Estimates, from a fitted model

For each compound: ML-estimated band gap energy [eV]; ML-estimated atomic volume Ω [Å³]
Rb2NaLaCo2O6 (P21/c) | 1.5, 15.71
Cu2Sn3Hg6Se14 | 0.57, 26.6
Ge0.96Ru0.04O2 | 4.0, 11.58
Mg8B5O15F | 6.5, 9.55
K2SnAs2 | 1.2, 33.0
BaGa2O4 | 5.0, 15.55
Cd0.9Hg0.1Ga2Se4 | 2.3, 25.4
Sn0.8Ge0.2S (Pnma) | 1.3, 23.8
Zn0.4Fe0.6S (P63mc) | 1.7, 18.49
RbZn2AlSe4 (I-4) | 3.1, 26.5
Ga0.25In0.75N | 1.3, 14.32
YbTiNO2 | 2.1, 11.06
Gd3CoAlS7 | 1.8, 20.6
KMg7As5 | 1.5, 23.9
Cu2ZnSn0.53Ge0.47S4 | 1.7, 19.39
Sr4SiAs4 | 1.3, 28.8
GdP2BiO8 | 5.1, 12.89
Ag2Zn2S3 (C2/c) | 2.1, 19.65
NaSnAsS5 (Pbam) | 2.2, 24.2
Ca2Sc3SiSbO11 | 5.0, 12.24
F2 | 6.1, 15.15
AgCdAs (F-43m) | 0.16, 21.2
Zr3Tl12Sn2Se16 | 1.1, 28.5
Cs3GdSb2S8 | 2.3, 31.9